* Cr4GaSe8 (F-43m): ML-DFT-r2SCAN unscreened plasma frequency 1.26 eV
* Pt4Pd10In6ThY6 (P-4m2): ML-DFT-r2SCAN unscreened plasma frequency 3.94 eV
* Mg2ScY3 (P4/mmm): ML-DFT-r2SCAN unscreened plasma frequency 2.54 eV
* Pt3Ir2Mg (Cmmm): ML-DFT-r2SCAN unscreened plasma frequency 5.14 eV